compound	space group	case	method	remark	result
AlZr2	I4/mcm, #140	(101)-oriented surface	ML-DFT (r2SCAN)	-	work function 3.60 eV
Cs8Ca7SmPd7Au	Amm2	-	ML-DFT (r2SCAN)	-	plasma frequency 1.67 eV
Cu8F34Sn2Zn3	P1, #1	-	ML-DFT (r2SCAN)	without LO-TO splitting	top optical phonon 626 cm-1
RaSeF4	I4/mcm	(211) surface, from the bulk band edges	ML-hybrid DFT (HSE06)	-	ionization energy 6.96 eV
silicon (111) with a palladium overlayer	-	-	ML-r2SCAN with HSE06 band edges	this method failed a lab check	electron barrier 0.58 eV
amorphous Ge15S78Se7	-	-	ML-DFT (r2SCAN)	a learned potential made the glass	static dielectric constant 5.22
Cr3HfO12Tl2	R32, #155	-	ML-r2SCAN+U	-	estimated band gap 2.58 eV
Sc2YZn6	P6/mmm, #191	-	ML-DFT (r2SCAN)	-	estimated band gap 0.00 eV